Surrogate-model predictions for known or invented materials.

Crystal; Symmetry; Case; Functional; Remark; Result
Mg2Pd2H; Cmce; neutral Pd vacancy, Pd-rich; ML-r2SCAN meta-GGA; -; defect formation energy 1.48 eV
BiSbTe3; R-3; at 300 K; ML-r²SCAN+rVV10; -; isotopically pure lattice thermal conductivity 1.31 W/(m K)
orthorhombic LaYO3(110)/rhombohedral InSe(0001) stack; -; -; ML-r²SCAN+rVV10; this method failed a lab check; work of separation 0.33 J/m²
Hf3Au; #223; V(Hf)^0 defect, Hf-rich conditions; ML-r2SCAN meta-GGA; -; defect formation energy 2.39 eV
Cu3Ni; #221; (111) face; ML-r2SCAN meta-GGA; -; adsorption energy of F by r2SCAN -0.40 eV
Zr3Co4Ge2Si2; Immm; -; ML-r2SCAN meta-GGA; -; predicted band gap 0.00 eV
tetragonal Nb5Se4(100)/pyroxene-type BiGaO3(001) stack; -; -; ML-r²SCAN+rVV10; this method failed a lab check; work of separation 0.67 J/m²
BaBAs3; #9; -; ML-r²SCAN+rVV10; -; bulk modulus 39.7 GPa
Sc5Pt3; P63/mcm; -; ML-r²SCAN, quasi-harmonic to first order; -; mean linear thermal expansion at 300 K by r2SCAN 11.9 10⁻⁶/K
KIrSeS; P-3m1; Ir migration by the vacancy mechanism, charge: 1, path: the easiest; ML-HSE06 on a learned potential's paths; -; migration barrier 2.40 eV
Nd2BiO2; I4/mmm; -; ML-HSE06 hybrid DFT; 4f levels left out; predicted band gap 0.00 eV
Ba3Mg4Ga4; #71; -; ML-r2SCAN meta-GGA; -; phonon-limited resistivity at 300 K 78 μΩ cm
K4PuCrPt2Br12; #143; -; ML-r²SCAN+rVV10; -; mean electron mass 7.6 m_e
Ta2Te5; C2/c; -; ML-HSE06 hybrid DFT; -; predicted band gap 0.00 eV
ScAgCu; #63; -; ML-r2SCAN meta-GGA; -; plasma frequency 4.43 eV
La2ZrN3; #14; -; ML-r2SCAN meta-GGA; -; phonon-limited resistivity at 300 K 48 μΩ cm